Machine-learning estimates, not calculations

cubic diamond (carbon), (Zr(C)–As(C)) defect complex | ML-HSE06 | binding energy of the complex for neutral pair from neutral constituents (positive if bound): -0.73 eV